Values estimated by a neural network for possibly hypothetical materials (not first-principles results).

ML-r2SCAN run on Ga3CuNi (No. 156) finished: modulus of rigidity = 63 GPa
ML-r2SCAN run on H2Si2O3 (P321) finished: static k value = 3.8
ML-r2SCAN+rVV10 with HSE06 band edges run on Xe (111) [Fm-3m]/Mg3Sb2 (0001) [P-3m1] interface, fit 2 finished: VBO (Xe − Mg3Sb2) = -4.9 eV
ML-r2SCAN+rVV10 run on Eu4OI6 (No. 186), at T = 300 K finished: κL (isotopically pure) = 0.6 W/(m K)
ML-r2SCAN run on Y4Sb3O (P4/nmm) finished: bulk elastic modulus = 72 GPa
ML-r2SCAN run on HgNb2Tm2 (No. 127) (remark: 4f levels left out) finished: predicted band gap = 0.0 eV
ML-RPBE run on Pt8Pd6Ga5Li (No. 20), (1 3 0) surface plane finished: adsorption energy of atomic hydrogen at the GGA-RPBE level = -0.5 eV
ML-r2SCAN+rVV10 run on CuPd (110) on lithiophosphate-structured Li3PO4 (010) (remark: this method failed a lab check) finished: work of separation = 0.7 J m-2
ML-r2SCAN run on Sn2Cu8P (No. 139) finished: formation energy from the elements = 0.0 eV/atom
ML-r2SCAN run on Pd2HoSi (No. 119) (remark: 4f levels left out) finished: predicted band gap = 0.0 eV
ML-r2SCAN run on Na2MgO4 (R-3m) finished: formation energy from the elements = -1.4 eV/atom
ML-r2SCAN+rVV10 run on amorphous B74In16W10 oxide (remark: a learned potential made the glass) finished: per-atom formation energy = -2.4 eV/atom
ML-r2SCAN+rVV10 run on C13H13AgN4O4S (No. 2) finished: predicted band gap = 2.4 eV
ML-r2SCAN+rVV10 run on C14H13N5O2S (No. 2) finished: electron effective mass = 7 m_0
ML-r2SCAN run on Au (No. 229), Hf in dilute solid solution finished: ΔH_sol (elemental solute reference) = -1.7 eV
ML-r2SCAN+rVV10 run on Ga3Al3As2P4 (No. 176) finished: average linear thermal expansivity at T = 300 K = 4 ×10⁻⁶ K⁻¹